ML-r2SCAN with HSE06's shift gives a-HfAsTe (atomic ratio Hf:As:Te = 8:28:64) (remark: a learned potential made the glass; this method failed a lab check) a predicted Tauc gap energy E_T of 0.76 eV. ML-r2SCAN with HSE06's shift gives a-GaGeTe (atomic ratio Ga:Ge:Te = 33:34:33) (remark: a learned potential made the glass; this method failed a lab check) a predicted Tauc gap energy E_T of 0.75 eV.